Machine-learning estimates, not calculations

Calculations on a BaO(100)/Er2O2Se(0001) junction with estimated r2SCAN+rVV10 yield a work of separation of 0.56 J/m².
Calculations on a Sb2Te(0001)/PtCoO2(0001) junction with estimated r2SCAN+rVV10 yield a work of separation of 3.06 J/m².
Calculations on a LiPd(10-11)/ZnAl2O4(111) junction with estimated r2SCAN+rVV10 (remark: this method failed a lab check: work of separation) yield a work of separation of 3.22 J/m².
With estimated r2SCAN+rVV10, we obtain for a Co2Al9(101)/AlN(0001)B junction (remark: this method failed a lab check: work of separation) a work of separation of 2.97 J/m².
Calculations on a Mg(0001)/Ag3Sn(100) junction with estimated r2SCAN+rVV10 yield a work of separation of 1.51 J/m².
With estimated r2SCAN+rVV10, we obtain for Pm-3n W(111) on Pm-3m Ti3InN(111) a work of separation of 4.64 J/m².
Calculations on a Ni3P(100)/Yb(100) junction with estimated r2SCAN+rVV10 yield a work of separation of 2.85 J/m².
With estimated r2SCAN+rVV10, we obtain for a TbMg(111)/Mg(10-10) junction a work of separation of 1.65 J/m².
With estimated r2SCAN+rVV10, we obtain for a RbLuS2(0001)/BaS3(101) junction a work of separation of 0.41 J/m².
With estimated r2SCAN+rVV10, we obtain for a Pd2Ge(10-10)/YRh2(110) junction a work of separation of 3.31 J/m².
With estimated r2SCAN+rVV10, we obtain for a Co2MnGa(111)/TiAl3(001) junction a work of separation of 4.57 J/m².
With estimated r2SCAN+rVV10, we obtain for an IrO2(101)/MgBe2N2(10-11) junction (remark: this method failed a lab check: work of separation) a work of separation of 1.61 J/m².
Calculations on R-3c TeO3(01-12) on Pnnm OsP2(010) with estimated r2SCAN+rVV10 yield a work of separation of 2.56 J/m².
Calculations on a La2Pd2O5(100)/BaSiO3(001) junction with estimated r2SCAN+rVV10 yield a work of separation of 0.94 J/m².
Calculations on a SrCaSi(100)/RbLaSe2(10-14) junction with estimated r2SCAN+rVV10 yield a work of separation of 0.79 J/m².
Calculations on the Co2Si-type Ni2Si(100)/Hf(0001) interface with estimated r2SCAN+rVV10 (remark: this method has passed no lab check, and failed one on pairs that react) yield a work of separation of 4.28 J/m².
Calculations on a LaRu2(100)/HfSe3(001) junction with estimated r2SCAN+rVV10 (remark: this method failed a lab check: work of separation) yield a work of separation of 1.82 J/m².
With estimated r2SCAN+rVV10, we obtain for a Ti2InN(0001)/ZrAl3(101) junction a work of separation of 3.76 J/m².
With estimated r2SCAN+rVV10, we obtain for a SrY2O4(001)/CaF2(111) junction a work of separation of 0.99 J/m².
With estimated r2SCAN+rVV10, we obtain for a PtSe2(0001)/orthorhombic BiVO4(001) junction (remark: this method failed a lab check: work of separation) a work of separation of 0.32 J/m².
With estimated r2SCAN+rVV10, we obtain for a Zr2Ni(110)/BaAgP(0001) junction (remark: this method failed a lab check: work of separation) a work of separation of 1.4 J/m².
Calculations on Pbam Ru5Si3(010) on Pm-3m TmIn3(100) with estimated r2SCAN+rVV10 yield a work of separation of 3.07 J/m².
Calculations on the rhombohedral perovskite-type LaAlO3(11−20)/La(111) interface with estimated r2SCAN+rVV10 (remark: this method failed a lab check: a work of adhesion's change between two substrates) yield a work of separation of 1.67 J/m².
With estimated r2SCAN+rVV10, we obtain for Fm-3m Co2MnGa(110) on Fm-3m Cs2PtCl6(110) (remark: this method failed a lab check: work of separation) a work of separation of 0.84 J/m².